According to ML-r2SCAN, ordered Ba0.5Sr1.5Mg (space group P4/mmm) has a lightness (L*) of 79.
According to ML-r2SCAN, Ag1 Al3 Zr4 (space group Pmmm) has a lightness (L*) of 77.
At the ML-r2SCAN level, In4 Nb1 Zn3 (space group P4/mmm) shows a lightness (L*) of 83.
According to ML-r2SCAN, Ni7 Ta3 (space group P-1) has a lightness (L*) of 79.
At the ML-r2SCAN level, ordered LaMg0.5Zn1.5 (space group P-3m1) shows a lightness (L*) of 84.
According to ML-r2SCAN, Al1 Au10 Sr1 (space group Pmmm) has a lightness (L*) of 81.
At the ML-r2SCAN level, Y2NbZn2Bi2Pd10 (space group I4/mmm) shows a lightness (L*) of 81.
At the ML-r2SCAN level, Co16 Ga1 Ru47 (space group Cm) shows a lightness (L*) of 88.
According to ML-r2SCAN, As1 Fe2 Ti1 (space group Fm-3m) has a lightness (L*) of 77.
At the ML-r2SCAN level, Ge1 Ir2 Ni1 Sc1 (space group P4/mmm) shows a lightness (L*) of 78.
According to ML-r2SCAN, Mn2 Sc2 Zn1 (space group Immm) has a lightness (L*) of 77.
At the ML-r2SCAN level, Mn2La9As (space group P4/mmm) shows a lightness (L*) of 83.